Compound	Method	Remark	Mass per unit volume [g/cc]
amorphous 54.9SiO2-41.5CaO-3.6Y2O3 (mol%)	ML-r2SCAN+rVV10	a learned potential made the glass	2.93
amorphous Sc92Mg8 oxide	ML-r2SCAN+rVV10	a learned potential made the glass	3.78